Machine-learning estimates, not calculations

1. cubic Pd (111) covered by orthorhombic ZrSi2 (001): ML-r2SCAN+rVV10 work of separation (WoS) 4.25 J m⁻²
2. orthorhombic TiB (001) covered by tetragonal MoSi2 (001): ML-r2SCAN+rVV10 work of separation (WoS) 4.69 J m⁻²
3. C2/m Nb2Se(001) on R3m InSe(0001): ML-r2SCAN+rVV10 (remark: this method failed a lab check: work of separation) work of separation (WoS) 0.45 J m⁻²
4. I-42d MgGeP2(100) on Cmcm Ta3N5(110): ML-r2SCAN+rVV10 work of separation (WoS) 1.12 J m⁻²
5. cubic MgSe (100) covered by tetragonal Pd4Se (001): ML-r2SCAN+rVV10 (remark: this method failed a lab check: work of separation) work of separation (WoS) 1.58 J m⁻²
6. tetragonal ZrH2 (101) covered by cubic V3Ge (111): ML-r2SCAN+rVV10 work of separation (WoS) 3.06 J m⁻²
7. hexagonal Zr (0001) covered by cubic Na (111): ML-r2SCAN+rVV10 work of separation (WoS) 1.21 J m⁻²
8. orthorhombic BaBr2 (101) covered by tetragonal W5Si3 (110): ML-r2SCAN+rVV10 (remark: this method failed a lab check: work of separation) work of separation (WoS) 0.77 J m⁻²